A fitted model's guesses for real and hypothetical materials:

With ML-r²SCAN, we obtain for orthorhombic IrIn5 in Pmma a highest plasma frequency of 5.5 eV.
With ML-r²SCAN, we obtain for trigonal Mg2Al12Sc7 in P-3 a highest plasma frequency of 3.4 eV.